Estimated by a model fitted to DFT

estimated HSE06 gives the Pd interstitial in charge state 0 in HfO2 (P21/c) (monoclinic) a migration energy of 2.22 eV.